Calculated results with some random noise added

Formula, Space group, System, Functional, Remark, Result
4H-silicon carbide, P6_3mc, fluorine incorporated on the carbon sublattice paired with carbon on the silicon site, approximate HSE06 hybrid DFT, -, charge-state transition level (1-/3-) referenced to the VBM 3.44 eV
o-hafnia, Pca2_1, oxygen vacancy, approximate HSE06 hybrid DFT, -, charge-state transition level (1+/0) referenced to the VBM 3.64 eV
ordered Hf0.5Zr0.5O2, Pc, "oxygen vacancy paired with yttrium incorporated on the zirconium sublattice, ordered alloy structure", approximate HSE06 hybrid DFT, -, charge-state transition level (1+/0) referenced to the VBM 3.84 eV
α-Al2O3, R-3c, C on Al's site next to interstitial O, approximate HSE06 hybrid DFT, -, charge-state transition level (1+/1-) referenced to the VBM 2.74 eV
beta-gallium(III) oxide, C2/m, silicon incorporated on the gallium sublattice paired with germanium incorporated on the gallium sublattice, approximate HSE06 hybrid DFT, at or just beyond a band edge in HSE06, charge-state transition level (2+/0) referenced to the VBM 4.05 eV
zircon-type ZrSiO4, -, hydrogen in an interstitial position paired with a silicon vacancy, approximate HSE06 hybrid DFT, the host may rearrange around v_Si–H_i(0), charge-state transition level (0/3-) referenced to the VBM 2.02 eV